Within ML-r2SCAN+rVV10, amorphous Sb56Sn40Ga4 oxide (remark: a learned potential made the glass) is found to have an avg. CN of cations of 5.50.

Within ML-r²SCAN, orthorhombic Ba6 Pt1 Sr3 in #63 is found to have an imaginary permittivity ε″ at 633 nm of 7.4.